These calculated values have been blurred a little, so none is exact

approximate HSE06 predicts that a complex of Al in place of one Ga atom and Li on the Zn site in InGaZnO4 (space group P2/m) (an ordered alloy) has a reaction energy gain for Al_Ga(0) + Li_Zn(-1) → Al_Ga–Li_Zn(-1) of -0.3 eV.
approximate HSE06 predicts that Zr on Hf's site next to interstitial F in monoclinic HfO2 (remark: the host may rearrange around Zr_Hf–F_i(0); Zr_Hf–F_i can rearrange into a lower defect; the host may rearrange around F_i(0); F_i can rearrange into a lower defect) has a pair binding energy at total charge 0 of -0.28 eV.
approximate HSE06 gives F on O's site next to Fe on Ga's site in monoclinic Ga2O3 a binding energy in the neutral charge state of 1.08 eV.
approximate HSE06 predicts that the N_O-N_O pair in HfZrO4 (space group Pc) (an ordered alloy) has a fixed-charge binding energy (q = +3) of 2.97 eV.
approximate HSE06 predicts that the As_Si-V_Si complex in quartz (SiO2) (space group P3221) (remark: As_Si–v_Si(-1) has rearranged away from the named sites; the host may rearrange around As_Si–v_Si(-1); the host may rearrange around v_Si(-2)) has a binding energy (positive if they attract) (As_Si(+1) + v_Si(-2) → As_Si–v_Si(-1)) of 3.9 eV.
approximate HSE06 predicts that an interstitial O atom and Si substituting for Al on neighbouring sites in sapphire (Al2O3) has a E(-1/-3) − E_VBM of 7.1 eV.
approximate HSE06 gives a nearest-neighbor pair of interstitial O and Mg substituting for Si in 4H-SiC a binding energy (positive if they attract) (Mg_Si(-1) + O_i(0) → Mg_Si–O_i(-1)) of 2.02 eV.
approximate HSE06 predicts that the nearest-neighbour configuration of the Cd vacancy and As occupying one Te site in cubic CdTe (remark: As_Te–v_Cd(+3) can rearrange into a lower defect; As_Te–v_Cd can rearrange into a lower defect; the host may rearrange around As_Te(+1)) has a binding energy for As_Te(+1) + v_Cd(0) + 2 h⁺ → As_Te–v_Cd(+3) of 2.13 eV.